Surrogate-model predictions

Task: estimate the surrogate r2SCAN result for Br migration by the interstitial mechanism in GeO2 (P42/mnm) (rutile, charge +1).
Answer: migration barrier 0.66 eV

Q: What does ML-estimated r2SCAN give for Ti_i diffusion in zinc-blende ZnTe (charge state +3)?
A: The migration barrier is 1.16 eV.

Task: estimate the ML-estimated HSE06 result for V_In-mediated Ga_In diffusion in bixbyite indium(III) oxide (charge state -3).
Answer: migration barrier 2.09 eV

Q: What does ML-HSE06 give for Pd_i diffusion in wurtzite aluminum nitride (charge state +2)?
A: The migration barrier is 1.58 eV.

Task: estimate the ML-estimated r2SCAN result for Sc_i diffusion in 4H-silicon carbide (charge state +3).
Answer: migration barrier 2.58 eV

Task: estimate the surrogate HSE06 result for vanadium migration by the interstitial mechanism in InP (F-43m) (zinc-blende, charge +2).
Answer: migration barrier 1.43 eV

Q: What does ML-estimated r2SCAN give for P_i diffusion in ordered crystalline IGZO (charge state +3)?
A: The migration barrier is 1.75 eV.

Q: What does ML-estimated r2SCAN give for Co_i diffusion in θ-aluminum oxide (charge state +3)?
A: The migration barrier is 1.37 eV.

Task: estimate the ML-HSE06 result for Sb_i diffusion in zircon-type hafnium silicate (charge state +1).
Answer: migration barrier 0.62 eV

Q: What does estimated r2SCAN give for Mo_i diffusion in monoclinic zirconium dioxide (charge state +4)?
A: The migration barrier is 2.31 eV.

Task: estimate the estimated r2SCAN result for As migration by the vacancy mechanism in GaP (F-43m) (zinc-blende, on Ga's site, paired with a vacancy of Ga, charge -1).
Answer: migration barrier 2.53 eV

Task: estimate the ML-predicted r2SCAN result for Si migration by the interstitial mechanism in InGaAs2 (P-4m2) (ordered zinc-blende, charge 0).
Answer: migration barrier 0.6 eV

Task: estimate the estimated r2SCAN result for V_Co-mediated Y_Co diffusion in fluorite-type cobalt disilicide.
Answer: migration barrier 2.88 eV

Q: What does ML-HSE06 give for Ge migration by the interstitial mechanism in Y3Al5O12 (Ia-3d) (garnet, charge +4)?
A: The migration barrier is 1.53 eV.

Q: What does ML-predicted r2SCAN give for V_Cd-mediated Zr_Cd diffusion in zinc-blende cadmium telluride (charge state -2)?
A: The migration barrier is 1.41 eV.

Task: estimate the ML-r2SCAN result for As_i diffusion in wurtzite beryllium oxide (charge state -1).
Answer: migration barrier 1.36 eV

Q: What does ML-estimated r2SCAN give for Au migration by the vacancy mechanism in Ge (Fd-3m) (diamond-cubic, on Ge's site, paired with a vacancy of Ge, charge -1)?
A: The migration barrier is 1 eV.

Task: estimate the ML-r2SCAN result for Mn migration by the interstitial mechanism in HfO2 (P21/c) (monoclinic, charge 0).
Answer: migration barrier 2.69 eV

Q: What does surrogate HSE06 give for Ta_i diffusion in diamond-cubic silicon (charge state +3)?
A: The migration barrier is 1.9 eV.

Q: What does surrogate r2SCAN give for Be_i diffusion in rhombohedral yttrium oxyfluoride (charge state +2)?
A: The migration barrier is 1.09 eV.

Q: What does surrogate HSE06 give for Au_i diffusion in fluorite-type calcium fluoride (charge state +3)?
A: The migration barrier is 2.18 eV.

Q: What does surrogate r2SCAN give for Cu_i diffusion in orthorhombic yttrium fluoride (charge state +2)?
A: The migration barrier is 1.65 eV.

Q: What does ML-r2SCAN give for H_i diffusion in zinc-blende boron arsenide (charge state +1)?
A: The migration barrier is 0.74 eV.

Q: What does surrogate r2SCAN give for V_N-mediated Cu_N diffusion in rock-salt zirconium nitride?
A: The migration barrier is 3.65 eV.